Formula & Method & Remark & Result \\
\hline
GaP/GaAs heterojunction, pseudomorphic on GaAs(001) & ML-HSE06 + spin-orbit coupling & this method failed a lab check & conduction band step from GaP to GaAs -0.01 eV \\
In0.8125Ga0.1875As0.9375Sb0.0625/GaSb heterojunction, pseudomorphic on InAs(001) & ML-HSE06 + spin-orbit coupling & this method failed a lab check & conduction band step from In0.8125Ga0.1875As0.9375Sb0.0625 to GaSb 0.90 eV \\
Si1−xGex (x = 0.6875)/MgS heterojunction, pseudomorphic on Si(001) & ML-HSE06 + spin-orbit coupling & this method failed a lab check & conduction band step from Si0.3125Ge0.6875 to MgS 0.38 eV \\
InxGa1−xN (x = 0.0625)/MgxZn1−xO (x = 0.375) heterojunction, pseudomorphic on ZnO(0001) & ML-HSE06 + spin-orbit coupling & this method failed a lab check & conduction band step from In0.0625Ga0.9375N to Mg0.375Zn0.625O 0.35 eV \\
GaAs0.75Sb0.25/Si0.59375Ge0.40625 on Ge(110) & ML-HSE06 + spin-orbit coupling & this method failed a lab check & conduction band step from GaAs0.75Sb0.25 to Si0.59375Ge0.40625 -0.22 eV \\
GaSb/In0.625Ga0.375As0.625Sb0.375 on InAs(110) & ML-HSE06 + spin-orbit coupling & this method failed a lab check & conduction band step from GaSb to In0.625Ga0.375As0.625Sb0.375 -0.73 eV \\
In0.25Ga0.75As0.3125Sb0.6875/InxAl1−xAs (x = 0.75) heterojunction, pseudomorphic on In0.03Al0.97P(110) & ML-HSE06 + spin-orbit coupling & this method failed a lab check & conduction band step from In0.25Ga0.75As0.3125Sb0.6875 to In0.75Al0.25As -0.06 eV \\
Hg0.375Cd0.625Te/CdTe on CdTe(001) & ML-HSE06 + spin-orbit coupling & this method failed a lab check & conduction band step from Hg0.375Cd0.625Te to CdTe 0.48 eV \\
In0.1875Al0.8125As0.9375P0.0625/AlP heterojunction, pseudomorphic on AlAs0.875Sb0.125(110) & ML-HSE06 + spin-orbit coupling & this method failed a lab check & conduction band step from In0.1875Al0.8125As0.9375P0.0625 to AlP -0.44 eV \\
GaAs/InAs0.8125P0.1875 on InP(001) & ML-HSE06 + spin-orbit coupling & this method failed a lab check & conduction band step from GaAs to InAs0.8125P0.1875 -0.29 eV \\
AlxGa1−xAs (x = 0.4375)/Al0.5Ga0.5As0.9375P0.0625 heterojunction, pseudomorphic on GaSb(001) & ML-HSE06 + spin-orbit coupling & this method failed a lab check & conduction band step from Al0.4375Ga0.5625As to Al0.5Ga0.5As0.9375P0.0625 0.09 eV \\
AlxGa1−xSb (x = 0.5)/In0.6875Al0.125Ga0.1875As0.3125P0.6875 heterojunction, pseudomorphic on InP(001) & ML-HSE06 + spin-orbit coupling & this method failed a lab check & conduction band step from Al0.5Ga0.5Sb to In0.6875Al0.125Ga0.1875As0.3125P0.6875 -0.52 eV \\
Al0.1875Ga0.8125N/In0.1875Al0.0625Ga0.75N on In0.125Al0.875N(0001) & ML-HSE06 + spin-orbit coupling & this method failed a lab check & conduction band step from Al0.1875Ga0.8125N to In0.1875Al0.0625Ga0.75N -0.68 eV \\
InxGa1−xP (x = 0.8125)/AlAs1−xPx (x = 0.1875) heterojunction, pseudomorphic on InP(001) & ML-HSE06 + spin-orbit coupling & this method failed a lab check & conduction band step from In0.8125Ga0.1875P to AlAs0.8125P0.1875 0.19 eV \\
InxGa1−xAs (x = 0.5625)/Al0.5625Ga0.4375P0.1875Sb0.8125 heterojunction, pseudomorphic on GaSb(001) & ML-HSE06 + spin-orbit coupling & this method failed a lab check & conduction band step from In0.5625Ga0.4375As to Al0.5625Ga0.4375P0.1875Sb0.8125 1.10 eV \\
InxAl1−xAs (x = 0.375)/HgxCd1−xS (x = 0.0625) heterojunction, pseudomorphic on InP(001) & ML-HSE06 + spin-orbit coupling & this method failed a lab check & conduction band step from In0.375Al0.625As to Hg0.0625Cd0.9375S -0.77 eV \\